Estimated by a model fitted to DFT

The Al_W-F_i pair in bulk 2H-WSe2 was studied in estimated HSE06, where its binding energy at E_F = mid-gap equals -0.19 eV.

Interstitial vanadium diffusion in rhombohedral AlLaO3 (q = +1) was studied in ML-DFT-r2SCAN, where its migration barrier equals 1.51 eV.

Nb at a site normally held by In next to the Hf-on-In substitution in c-In2O3 was studied in estimated HSE06, where its stabilization energy of the pair in Hf_In(+1) + Nb_In(+2) → Hf_In–Nb_In(+3) equals -0.57 eV.

P on W's site next to Y on W's site in bulk 2H-WS2 was studied in ML-estimated HSE06 (remark: shallow levels aren't counted), where its thermodynamic -1/-2 level above the valence band equals 0.72 eV.

A vacancy adjacent to substitutional vanadium in carbon (Fd$\bar{3}$m, no. 227) was studied in surrogate HSE, where its pairing energy (positive if bound) for neutral defects equals 8.37 eV.

Arsenic at an oxygen site next to nickel substituting for hafnium in HfO2 (Pca21) was studied in estimated HSE06, where its binding energy (positive if they attract) (As_O(+3) + Ni_Hf(-2) → As_O–Ni_Hf(+1)) equals 3.3 eV.

The 0 state of interstitially diffusing Mn in Al2O3 (R-3c) (corundum) was studied in estimated r2SCAN, where its kinetic barrier to long-range diffusion equals 2.36 eV.

Within ML-HSE06, Hf(i) in the +2 charge state in ZrO2 (P42/nmc) (tetragonal) is found to have a migration barrier of 2.17 eV.